According to ML-DFT-HSE06, Nb6Cr7 (#166) has an estimated E_g of 0.00 eV.

At the ML-DFT-HSE06 level, Ni6GeO8 (#186) shows an estimated E_g of 3.65 eV.

At the ML-DFT-HSE06 level, LiCo2CsF8 (#65) shows an estimated E_g of 3.77 eV.

At the ML-HSEsol level, KAg3Cu4Cr8Te16 (#82) shows an estimated E_g of 0.00 eV.

According to ML-DFT-HSE06, CrNb2SiO10 (#81) has an estimated E_g of 3.14 eV.

According to an ML model of an optimally tuned hybrid with spin-orbit coupling, BaBe3CN4 (#38) has an estimated E_g of 3.92 eV.

At the ML-DFT-HSE06 level, Hg2ScSbO6 (#11) shows an estimated E_g of 2.26 eV.

According to ML-DFT-HSE06, YTeH3N2O10 (#47) has an estimated E_g of 4.89 eV.

According to ML-DFT-HSE06, Cu2AlMn3O8 (#47) has an estimated E_g of 0.18 eV.

According to ML-DFT-HSE06, Bi12OsO20 (#197) has an estimated E_g of 1.48 eV.

According to ML-DFT-HSE06, double perovskite Ba2CoMoO6 has an estimated E_g of 2.83 eV.

According to ML-DFT-HSE06, Ce3ThSe4S12 (Pmm2) has an estimated E_g of 1.51 eV.